Co8Ni23Pd (space group No. 123)
functional: ML-r²SCAN
Drude plasma frequency: 5.90 eV

2L-Ti2TlSe3
functional: ML-r2SCAN+rVV10
remark: this method failed a lab check
W_sep: 0.383 J m-2

SrB5O4 (space group No. 31)
functional: ML-r²SCAN
modulus of elasticity in shear: 110 GPa

CaMgP2O7 (space group No. 2), N replacing O (NO)
functional: ML-HSE06
remark: further charges may be stable
acceptor ionization energy (0/-1): 2.29 eV

(010)-oriented SnN2 surface (space group No. 26)
functional: ML-r²SCAN
ionization energy: 4.83 eV

Lu5Si3/Si(110) Schottky contact, with Te segregation
functional: ML-r2SCAN with HSE06 band edges
remark: this method failed a lab check
φBn: 0.26 eV

IrO2 on AlGaSb2(001)
functional: ML-r²SCAN
interfacial energy: -4.49 J m-2

LaBi3Fe4O12 (space group No. 6)
functional: ML-r2SCAN+U
effective hole mass: 1.61 m_0

Fe4TeSeBr4Cl8 (space group Cm)
functional: ML-r2SCAN+rVV10
electron effective mass m*: 4.9 m_0

SnNpCl6 (space group P-31c)
functional: ML-HSE06
estimated energy gap: 2.20 eV

La2MoCrC3 (space group No. 8)
functional: ML-r²SCAN
resistivity ρ at 300 K: 99 μΩ cm

TaCo17Cu11Sb3O44 (space group P21/m)
functional: ML-r2SCAN+U
modulus of elasticity in shear: 88 GPa